# Neural-network predictions for possibly hypothetical materials

We ran ML-r2SCAN meta-GGA on a (010)-oriented Ag$_{2}$MnCo$_{2}$Se$_{6}$ surface (C2/m) and found that its azimuthally averaged tensile surface stress is 0.29 N/m. We ran ML-r2SCAN meta-GGA on a (211)-oriented ScIr surface (Pm-3m) and found that its azimuthally averaged tensile surface stress is 2.48 N/m. When the (11-20) surface of Ta3Co2Sb3O14 (R-3m) is calculated with ML-r2SCAN+U, the azimuthally averaged tensile surface stress is -0.05 N/m. When the (210) surface of Sr2Ni(SeO3)3 (P-1) is calculated with ML-r2SCAN+U, the azimuthally averaged tensile surface stress is 0.35 N/m. We ran ML-r2SCAN+U on the (010) surface of Ca2NiO4 (Pbam) and found that its azimuthally averaged tensile surface stress is -0.12 N/m. We ran ML-r2SCAN meta-GGA on the (001) surface of Fe2Ir (I4/mmm) and found that its azimuthally averaged tensile surface stress is 2.36 N/m. When a (010)-oriented Sr$_{2}$NiIrGa$_{4}$ surface (Amm2) is calculated with ML-r2SCAN meta-GGA, the azimuthally averaged tensile surface stress is 0.50 N/m. We ran ML-r2SCAN meta-GGA on a (100)-oriented CuAl$_{3}$P$_{2}$Se$_{2}$ surface (P-4m2) and found that its azimuthally averaged tensile surface stress is 0.73 N/m. We ran ML-r2SCAN meta-GGA on a (101)-oriented YCo$_{2}$Si$_{2}$ surface (I4/mmm) and found that its azimuthally averaged tensile surface stress is 0.48 N/m. We ran ML-r2SCAN meta-GGA on a (11-21)-oriented HfIr$_{3}$Fe$_{2}$ surface (P6/mmm) and found that its azimuthally averaged tensile surface stress is 2.71 N/m. When a (114)-oriented PuPd$_{2}$Si$_{2}$ surface (I4/mmm) is calculated with ML-r2SCAN meta-GGA, the azimuthally averaged tensile surface stress is 0.69 N/m. We ran ML-r2SCAN meta-GGA on a (110)-oriented LaPtSn$_{2}$ surface (Cmcm) and found that its azimuthally averaged tensile surface stress is 1.20 N/m. We ran ML-r2SCAN meta-GGA on a (0001)-oriented YRh$_{2}$B surface (P6$_{2}$22) and found that its azimuthally averaged tensile surface stress is 1.69 N/m. We ran ML-r2SCAN meta-GGA on the (11-20) surface of NpCu2 (P63/m) and found that its azimuthally averaged tensile surface stress is 1.02 N/m. We ran ML-r2SCAN meta-GGA on a (001)-oriented Rh$_{2}$MnSn surface (Fm-3m) and found that its azimuthally averaged tensile surface stress is 1.84 N/m. When a (001)-oriented GdZn$_{2}$Ge$_{2}$ surface (I4/mmm) is calculated with ML-r2SCAN meta-GGA, the azimuthally averaged tensile surface stress is 1.24 N/m. We ran ML-r2SCAN+rVV10 on a (110)-oriented SrMnSb$_{2}$ surface (P4/nmm) and found that its azimuthally averaged tensile surface stress is 0.38 N/m. We ran ML-r2SCAN+rVV10 on a (110)-oriented Rb$_{2}$CdSnTe$_{4}$ surface (I-42m) and found that its azimuthally averaged tensile surface stress is 0.07 N/m. We ran ML-r2SCAN+rVV10 on monoclinic AlPSnSr2(10-1) (P2_1/m, no. 11) and found that its azimuthally averaged tensile surface stress is 0.21 N/m. When a (110)-oriented SrPdGe surface (P2$_{1}$3) is calculated with ML-r2SCAN meta-GGA, the azimuthally averaged tensile surface stress is 0.36 N/m. We ran ML-r2SCAN meta-GGA on a (101)-oriented Y$_{8}$Mg$_{5}$In$_{3}$Rh$_{2}$ surface (P4mm) and found that its azimuthally averaged tensile surface stress is 0.87 N/m. We ran ML-r2SCAN meta-GGA on a (10-1)-oriented KAuSeTe$_{3}$ surface (P2$_{1}$/m) and found that its azimuthally averaged tensile surface stress is 0.04 N/m. When a (201)-oriented AgSbS surface (Pnma) is calculated with ML-r2SCAN meta-GGA, the azimuthally averaged tensile surface stress is 0.31 N/m. When a (131)-oriented SnO surface (Cmcm) is calculated with ML-r2SCAN+rVV10, the azimuthally averaged tensile surface stress is 0.04 N/m. We ran ML-r2SCAN meta-GGA on the (0001) surface of TiCuSn (P63/mmc) and found that its azimuthally averaged tensile surface stress is -0.10 N/m. When a (104)-oriented In$_{3}$AsS$_{6}$ surface (P4$_{1}$2$_{1}$2) is calculated with ML-r2SCAN+rVV10, the azimuthally averaged tensile surface stress is 0.34 N/m. When a (110)-oriented SiAg$_{2}$Te$_{3}$As$_{4}$S$_{4}$ surface (Cmc2$_{1}$) is calculated with ML-r2SCAN+rVV10, the azimuthally averaged tensile surface stress is 0.12 N/m. We ran ML-r2SCAN meta-GGA on a (114)-oriented Rh$_{2}$OSb surface (I4/mmm) and found that its azimuthally averaged tensile surface stress is 1.96 N/m. We ran ML-r2SCAN+rVV10 on a (1-10)-oriented Ir$_{4}$Ge$_{3}$As$_{2}$Se$_{3}$ surface (P1) and found that its azimuthally averaged tensile surface stress is 0.69 N/m. We ran ML-r2SCAN meta-GGA on a (102)-oriented BiTlOSe surface (P4/nmm) and found that its azimuthally averaged tensile surface stress is 0.13 N/m. When a (101)-oriented Sr$_{2}$MgWO$_{6}$ surface (Fdd2) is calculated with ML-r2SCAN meta-GGA, the azimuthally averaged tensile surface stress is -0.80 N/m. We ran ML-r2SCAN+rVV10 on a (20-1)-oriented RbSc$_{5}$Cu$_{2}$SbTe$_{6}$S$_{5}$ surface (C2/m) and found that its azimuthally averaged tensile surface stress is 0.14 N/m.